Rough figures, taken from calculations and perturbed at random

When the -1 state of interstitial Br atoms in GeO2 in P42/mnm (rutile) is calculated with approximate HSE06, the hopping barrier for long-range diffusion (in all three dimensions) is 0.71 eV.
When Si(i) carrying total charge +4 in ZrO2 (tetragonal) is calculated with approximate r2SCAN (remark: The lowest form's or the saddle's largest moves, in the smaller cell and then in HSE06, add up to over 0.8 Å, so HSE06's value is less sure), the migration energy (in all three dimensions) is 2.71 eV.
When Au_Ag–V_Ag pair in fcc Ag is calculated with approximate r2SCAN, the migration barrier (in all three dimensions) is 0.52 eV.
We ran approximate r2SCAN on Co on Cu moving with a neighbouring V_Cu in fcc Cu and found that its rate-limiting migration barrier (in all three dimensions) is 0.94 eV.
When the Ag_Ta-V_Ta pair in bcc Ta is calculated with approximate r2SCAN, the hopping barrier for long-range diffusion (in all three dimensions) is 1.1 eV.
We ran approximate HSE06 on Br_int [+1] in TiO2 (rutile) and found that its kinetic barrier to long-range diffusion (in all three dimensions) is 0.94 eV.
We ran approximate r2SCAN on Al(Zn) diffusing via V(Zn) in charge state -1 in wurtzite ZnO and found that its diffusion barrier (within the (0 0 1) plane) is 1.85 eV.
We ran approximate HSE06 on the +2 state of Cu in interstitial configuration in HfSiO4 in I41/amd (zircon-type, unpaired electrons: 1) and found that its diffusion barrier (along [0 0 1]) is 0.27 eV.